Machine-learning estimates, not calculations

Task: estimate the ML-predicted DFT-HSE06 result for Sr replacing Hf paired with W replacing Hf in o-HfO$_{2}$ [Pca2$_{1}$] (remark: shallow levels aren't counted).
Answer: transition level ε(-8/-6) measured from the VBM 5.96 eV